compound  symmetry  functional  unscreened plasma energy (minimum over polarisation directions) [eV]
VIrGa₂ intermetallic  P4/mmm  ML-r2SCAN  3.66
Mg2Pd3  P4/mmm  ML-r2SCAN  5.19
YTaCo intermetallic  P4/nmm  ML-r2SCAN  3.21
VPtO₂ (vanadium platinum oxide)  P4/mmm  ML-r2SCAN  1.61